Neural-network predictions for possibly hypothetical materials (not first-principles results)

hexagonal Co1 In2 Te4 (P6₃mc) / ML-hybrid DFT (HSE06) / predicted band gap Eg: 1.0 eV
Cu₂SnS₃(010)/CaMnO₃(001) interface / ML-r2SCAN+rVV10 (remark: this method failed a lab check) / interface separation energy: 1.5 J/m^2
tetragonal F5 K1 Mg2 S2 Sr2 (I4/mmm) / an ML model of an optimally tuned hybrid with spin-orbit coupling / predicted band gap Eg: 5.8 eV
monoclinic Ga2 O3 (C2/m), gallium-site copper, in the growth regime where the defect forms most readily / ML-r2SCAN with HSE06 band edges (remark: further charges may be stable) / defect formation energy E^f for a mid-gap Fermi level: 1.1 eV
Ge (Im-3m), dilute Co solute / ML-DFT (r2SCAN) / solution enthalpy referenced to the pure solute element: 0.8 eV
monoclinic Ir3 Mg1 Sb3 Ta2 (Cc), antimony-site silicon, in the growth regime where the defect forms most readily / ML-r2SCAN with HSE06 band edges (remark: further charges may be stable) / defect formation energy E^f for a mid-gap Fermi level: 0.6 eV
orthorhombic In3 Ir2 Nd1 (001) surface (Cmcm) / ML-r2SCAN+rVV10 / work function Φ: 4.0 eV
LuCu3B2 (P6/mmm) / ML-DFT (r2SCAN) / shear modulus μ: 87 GPa
amorphous Te₃₉As₃₅Ga₂₆ / ML-r2SCAN+D3 (remark: a learned potential made the glass) / formation energy per atom: -0.1 eV per atom
Tc8TaSc (Amm2), (031) surface / ML-DFT (r2SCAN) / E_surf: 2.6 J/m^2
monoclinic K₂N₂O₄·H₂O (C2/c) / ML-DFT (r2SCAN) / shear modulus μ: 8 GPa
hexagonal C1 Co2 Tc2 (P6₃/mmc) / ML-DFT (r2SCAN) / predicted band gap Eg: 0.0 eV
Zr6Fe16Si7 (Fm-3m), (100) surface / an ML model of the study of adsorption in HSE06+D4 (starting from r2SCAN's structures) / adsorption energy E_ads of CO calculated using HSE06 with the D4 dispersion correction: -3.1 eV
amorphous Al₂O₃ with a crystalline Cr₃Sb metal gate, with 2 O/nm² at the interface / ML-DFT (r2SCAN) (remark: a learned potential made the glass; this method failed a lab check) / effective metal work function: 4.4 eV
ZnTe/In0.25Al0.1875Ga0.5625Sb on GaAs(001) / ML-HSE06 + SOC (remark: this method failed a lab check) / band offset VBM(ZnTe) − VBM(In₀.₂₅Al₀.₁₈₇₅Ga₀.₅₆₂₅Sb): -0.8 eV
SrCaFeWO6 (F-43m) / ML-r2SCAN+U / predicted band gap Eg: 1.3 eV
amorphous B63Al37 oxynitride with 8% N / ML-DFT (r2SCAN) (remark: a learned potential made the glass) / static relative permittivity εr: 5.3
amorphous Ge24S55Se21 / ML-r2SCAN+D3 (remark: a learned potential made the glass) / formation energy per atom: -0.2 eV per atom
monoclinic Ag2 O4 Ti1 Zn1 (010) surface (Pc) / an ML model of the study of adsorption in HSE06 (starting from r2SCAN's structures) / energy of adsorption of NH₃ from the Heyd–Scuseria–Ernzerhof (HSE06) functional: -1.0 eV
amorphous Te₇₃As₁₅Y₁₂ / ML-r2SCAN+D3 (remark: a learned potential made the glass) / formation energy per atom: -0.1 eV per atom
amorphous Co₈₂B₁₀Ta₈ / ML-DFT (r2SCAN) (remark: a learned potential made the glass) / dens.: 9.8 g/cm^3
TiSe₂/monolayer MoSi₂N₄ / ML-r2SCAN+rVV10 with HSE06 band edges (remark: this method failed a lab check) / Schottky barrier height for electrons: 1.8 eV
hexagonal Bi1 C2 Y4 Zn1 (P6₃mc) / ML-DFT (r2SCAN) / compression modulus: 76 GPa
C49-type HfSi₂(101) covered by Ag(001) / ML-r2SCAN+rVV10 (remark: this method failed a lab check) / work of interfacial separation per unit area: 2.1 J/m^2
Ba3CdCl8 (Cc) / ML-r2SCAN+rVV10 / electron effective mass: 0.7 mₑ
Ag2MnHfS4 (P-42m) / ML-DFT (r2SCAN) / hole mass: 2.0 mₑ
triclinic Al12 Ca10 La5 Y3 (P1) / ML-DFT (r2SCAN) / predicted band gap Eg: 0.0 eV
amorphous Ge₅₃Se₃₀Ga₁₇ / an ML model of a learned potential / dens.: 4.8 g/cm^3
NiB on Si(111), with segregated F / ML-r2SCAN with HSE06 band edges (remark: this method failed a lab check) / Schottky barrier height for electrons: 0.5 eV
C49-TiSi2 on F-terminated diamond(001) / ML-DFT (r2SCAN) / interface energy E_int: -2.6 J/m^2
MgF₂(100)/trigonal SiO₂(101̄1) interface, fit 2 / ML-r2SCAN+rVV10 (remark: this method failed a lab check) / interface separation energy: 1.9 J/m^2
amorphous Al25Te75 / ML-r2SCAN+rVV10 (remark: a learned potential made the glass) / tensile modulus: 22 GPa